crystal; functional; remark; work of separation [J/m²]
stack of two NiGeTe monolayers; ML-r2SCAN+rVV10; this method failed a lab check; 0.481
stack of two ZrSeS monolayers; ML-r2SCAN+rVV10; this method failed a lab check; 0.278
bilayer TaS; ML-r2SCAN+rVV10; this method failed a lab check; 0.539
bilayer MgBr2 (space group 164); ML-r2SCAN+rVV10; this method failed a lab check; 0.175
stack of two CaHI monolayers; ML-r2SCAN+rVV10; this method failed a lab check; 0.229
stack of two TaSe3 monolayers; ML-r2SCAN+rVV10; this method failed a lab check; 0.381
bilayer CaBr2(H2O)2; ML-r2SCAN+rVV10; this method failed a lab check; 0.367
stack of two OsTe5 monolayers; ML-r2SCAN+rVV10; this method failed a lab check; 0.405
stack of two AuAgCl4 monolayers; ML-r2SCAN+rVV10; this method failed a lab check; 0.233
stack of two Ta2PtS6 monolayers; ML-r2SCAN+rVV10; this method failed a lab check; 0.342
stack of two LaAgP2Se6 monolayers; ML-r2SCAN+rVV10; this method failed a lab check; 0.261
bilayer CoPtTe4; ML-r2SCAN+rVV10; this method failed a lab check; 0.720
bilayer GaPtSe; ML-r2SCAN+rVV10; this method failed a lab check; 0.417
stack of two NaReO2F4 monolayers; ML-r2SCAN+rVV10; this method failed a lab check; 0.296
stack of two HfZrS4 monolayers; ML-r2SCAN+rVV10; this method failed a lab check; 0.274
bilayer ScOBr; ML-r2SCAN+rVV10; this method failed a lab check; 0.213
stack of two Sb2Se2O monolayers; ML-r2SCAN+rVV10; this method failed a lab check; 0.327
stack of two SiAs2 monolayers; ML-r2SCAN+rVV10; this method failed a lab check; 0.291
bilayer AlS; ML-r2SCAN+rVV10; this method failed a lab check; 0.225
stack of two LiAlI4O12 monolayers; ML-r2SCAN+rVV10; this method failed a lab check; 0.697
stack of two NaF(H2O)2 monolayers; ML-r2SCAN+rVV10; this method failed a lab check; 0.551
bilayer ZrOsSe4; ML-r2SCAN+rVV10; this method failed a lab check; 0.338
stack of two WCu2Se4 monolayers; ML-r2SCAN+rVV10; this method failed a lab check; 0.311
stack of two SnAs monolayers; ML-r2SCAN+rVV10; this method failed a lab check; 0.356
stack of two CrSbS4 monolayers; ML-r2SCAN+rVV10; this method failed a lab check; 0.272
stack of two Ba2Co2Se5 monolayers; ML-r2SCAN+rVV10; this method failed a lab check; 0.352
stack of two AsBiS4 monolayers; ML-r2SCAN+rVV10; this method failed a lab check; 0.250
bilayer SnSb2Te4; ML-r2SCAN+rVV10; this method failed a lab check; 0.326
stack of two AcAgAs2Te6 monolayers; ML-r2SCAN+rVV10; this method failed a lab check; 0.342
stack of two InS monolayers; ML-r2SCAN+rVV10; this method failed a lab check; 0.244
stack of two MoMgHfO6 monolayers; ML-r2SCAN+rVV10; this method failed a lab check; 0.428
stack of two NaAsB2O2 monolayers; ML-r2SCAN+rVV10; this method failed a lab check; 0.334